Provenance: each value below was estimated by a machine-learned model emulating the named method, and none was calculated or measured. Some random noise has been added.

The value we adopt for the ML-predicted DFT (r2SCAN) segregation energy (best interface site versus semiconductor bulk, negative values favour pile-up) of phosphorus substituting for Si in the interfacial region of ScRh3 (relaxed from COD 2310176)/Si (110) (remark: an idealized interface) is about -1.33 eV.
In the ML-predicted DFT (r2SCAN) description of an interface between Sn (white tin) and Si (100) containing the Pt_i defect (remark: an idealized interface), the dopant segregation energy is about -1.9 eV.
The ML-predicted DFT (r2SCAN) prediction for the interface segregation energy of a single zinc interstitial placed at the Zr2Si-on-Ge (111) interface (remark: an idealized interface) is about -3.24 eV.
In the ML-predicted DFT (r2SCAN) description of a single magnesium atom replacing Si at the interface between LaIr2 and SiGe (100) (remark: an idealized interface), the segregation energy (best interface site versus semiconductor bulk, negative values favour pile-up) is -2.9 eV.
According to ML-predicted DFT (r2SCAN), the dopant segregation energy (best interface site relative to the semiconductor interior, negative if the interface is preferred) for the Bi_Si substitutional defect at the boundary between Si (110) and a film of Zr3Cu4Si2 (remark: an idealized interface) equals -1.0 eV.
Note that the ML-predicted DFT (r2SCAN) best-site segregation energy (interface minus semiconductor interior) for Re2P on Si (100) with interstitial copper at the interface (remark: an idealized interface) is -1.58 eV.
ML-predicted DFT (r2SCAN) | the Sr5Ge3/Ge (110) interface with a single nitrogen atom replacing Ge (remark: an idealized interface) | segregation energy | -2.49 eV
The entry for one molybdenum atom in an interstitial position at the interface of amorphous Lu0.8Ti0.2O1.6 on Si (100) (remark: an idealized interface; a learned potential made the glass) records the ML-predicted DFT (r2SCAN) interface segregation energy (referenced to the dopant inside the semiconductor, negative if the best interface site attracts it) as 0.2 eV.
